| formula | symmetry | theory | estimated band gap [eV] |
|---|---|---|---|
| AgCo(SeO₃)₂ | No. 33 | ML-HSE06 | 2.80 |
| Cs₂TlVSe₄ | No. 19 | ML-HSEsol | 2.25 |
| Li3Al4CuSi3GeS16 | I-4 | ML-GW (G0W0@r2SCAN) | 3.49 |
| Eu₃O₄Br | No. 63 | ML-HSE06 | 3.03 |
| GaHS | Pnnm | ML-HSE06 | 4.02 |
| Nb2RhIrAs2 | Pm | ML-HSE06 | 1.30 |
| Li₅Al₁₀Cd₃B₃O₂₅ | No. 1 | ML-DD-RSH-CAM with spin-orbit coupling | 7.23 |
| Na₂TiOS₂ | No. 15 | ML-HSE06 | 3.02 |
| Na₂Mg₆(TeO₃)₇ | No. 165 | ML-HSE06 | 4.38 |
| BeF₂ | No. 122 | ML-HSE06 | 10.38 |
| Ta₂WS₆ | No. 12 | ML-HSE06 | 0.00 |
| H₅C₁₀N₉ | No. 36 | ML-HSE06 | 4.61 |